Approximate values from a learned model for materials that may not exist (not calculations):

[ML-r2SCAN with HSE06 band edges] monoclinic CaMn2N3 (No. 13), N monovacancy (V(N)) (remark: further charges may be stable): transition level above valence band (0/-1) = 1.10 eV
[ML-r2SCAN+rVV10 with HSE06 band edges] cubic NaPrTe2 (No. 227), N on the Te site (N(Te)) (remark: further charges may be stable; 4f levels left out): transition level above valence band (0/-1) = 0.10 eV
[ML-DFT-HSE06] trigonal BaZn2N2 (No. 164), C on the N site (C(N)) (remark: further charges may be stable): transition level above valence band (0/-1) = 0.58 eV
[ML-DD-RSH-CAM] norsethite BaMg(CO3)2 (No. 167), La on the Ba site (La(Ba)) (remark: further charges may be stable): transition level above valence band (0/-1) = 6.98 eV
[ML-DFT-HSE06] tetragonal Cu2ZnGeS4 (No. 82), Sr on the Zn site (Sr(Zn)) (remark: further charges may be stable): transition level above valence band (0/-1) = 2.07 eV
[ML-DFT-HSE06] triclinic ordered In0.25Ga1.75O3 (No. 2), Mg on the Ga site (Mg(Ga)) (remark: further charges may be stable): transition level above valence band (0/-1) = 0.82 eV
[ML-DFT-HSE06] rhombohedral Cs2LiAl3F12 (No. 166), O on the F site (O(F)) (remark: further charges may be stable): transition level above valence band (0/-1) = 4.01 eV
[ML-DFT-HSE06] rhombohedral Cs2SrCdI6 (No. 146), Sn on the Cs site (Sn(Cs)) (remark: further charges may be stable): transition level above valence band (0/-1) = 2.22 eV
[ML-r2SCAN with HSE06 band edges] cubic ordered In1.5Ga0.5O3 (No. 206), Zn on the Ga site (Zn(Ga)) (remark: further charges may be stable): transition level above valence band (0/-1) = 0.97 eV
[ML-r2SCAN with HSE06 band edges] orthorhombic La2ZnO4 (No. 64), Li on the Zn site (Li(Zn)) (remark: further charges may be stable): transition level above valence band (0/-1) = 0.43 eV
[ML-DD-RSH-CAM] tetragonal LiZnBeAlS4 (No. 82), Mg on the Al site (Mg(Al)) (remark: further charges may be stable): transition level above valence band (0/-1) = 1.09 eV
[ML-r2SCAN+rVV10 with HSE06 band edges] tetragonal CaHfNi2Sb2 (No. 122), Ta on the Hf site (Ta(Hf)) (remark: further charges may be stable): transition level above valence band (0/-1) = 0.54 eV
[ML-r2SCAN+rVV10 with HSE06 band edges] triclinic AgBiP2S6 (No. 2), F on the S site (F(S)) (remark: further charges may be stable): transition level above valence band (0/-1) = 1.58 eV
[ML-r2SCAN with HSE06 band edges] rhombohedral Ac7Mg4C8I7N18 (No. 166), interstitial Ac (Ac(i)) (remark: further charges may be stable): transition level above valence band (0/-1) = 3.58 eV
[ML-DFT-HSE06] monoclinic Zr3SnGeS8 (No. 12), N on the S site (N(S)) (remark: further charges may be stable): transition level above valence band (0/-1) = 0.01 eV
[ML-r2SCAN with HSE06 band edges] tetragonal Ag2GaAlS4 (No. 82), Ag antisite on the Ga site (Ag(Ga)) (remark: further charges may be stable): transition level above valence band (0/-1) = 1.02 eV
[ML-DFT-HSE06] orthorhombic Ba3AlP3 (No. 64), interstitial P (P(i)) (remark: further charges may be stable): transition level above valence band (0/-1) = 0.88 eV
[ML-DD-RSH-CAM] wurtzite-stannite Cu2MgSiS4, C on the S site (C(S)) (remark: further charges may be stable): transition level above valence band (0/-1) = 1.86 eV
[ML-DFT-HSE06] monoclinic La3AlN4 (No. 8), La monovacancy (V(La)) (remark: further charges may be stable): transition level above valence band (0/-1) = 0.98 eV
[ML-DFT-HSE06] orthorhombic Sr2PO3N (No. 62), C on the N site (C(N)) (remark: further charges may be stable): transition level above valence band (0/-1) = 2.22 eV
[ML-DFT-HSE06] Sb3AsSe6 (R3), Se on As's site (remark: further charges may be stable): transition level above valence band (0/-1) = 0.36 eV
[ML-DFT-HSE06] cubic Li2O (No. 224), interstitial O (O(i)) (remark: further charges may be stable): transition level above valence band (0/-1) = 3.21 eV
[ML-DFT-HSE06] cubic Na2MgSi (No. 215), Na antisite on the Mg site (Na(Mg)) (remark: further charges may be stable): transition level above valence band (0/-1) = 0.01 eV
[ML-DFT-HSE06] orthorhombic ordered Sc0.5Ga0.5N (No. 26), N antisite on the Sc site (N(Sc)) (remark: further charges may be stable): transition level above valence band (0/-1) = 2.34 eV